Task: estimate the ML-r2SCAN+rVV10 with HSE06 band edges result for AlO<sub>2</sub>H (100)/ZrS<sub>2</sub> (0001).
Answer: VBM of AlO<sub>2</sub>H relative to ZrS<sub>2</sub> -1.01 eV

Task: estimate the ML-r2SCAN+rVV10 with HSE06 band edges result for AlInP<sub>2</sub> (001) [zincblende (100)]/LaYO<sub>3</sub> (001), coincidence cell 4.
Answer: VBM of AlInP<sub>2</sub> relative to LaYO<sub>3</sub> 2.06 eV